Estimates, from a fitted model

Each compound, then its ML-estimated direct bandgap [eV]
AlCrSe3: 1.65
NOSb: 3.03
Si3As3Rh: 1.38
K2PdS2: 2.65
Ca3Li6PSb3: 1.88